{"compound": "Gd₂Cr₃S₁₂", "space_group": "P1̄, #2", "system": "Crᵢ defect", "method": "ML-r2SCAN with HSE06 band edges", "remark": "further charges may be stable", "transition level above valence band (+1/0) [eV]": 1.1}
{"compound": "Al7BN8", "space_group": "Cm", "system": "S on N's site", "method": "ML-HSE06", "remark": "further charges may be stable", "transition level above valence band (+1/0) [eV]": 4.5}
{"compound": "La₃BO₆", "space_group": "R3̄, #148", "system": "Oᵢ defect", "method": "ML-r2SCAN with HSE06 band edges", "remark": "further charges may be stable", "transition level above valence band (+1/0) [eV]": 0.7}
{"compound": "InGe3N5", "space_group": "Pm", "system": "Ge on N's site", "method": "ML-r2SCAN with HSE06 band edges", "remark": "further charges may be stable", "transition level above valence band (+1/0) [eV]": 1.4}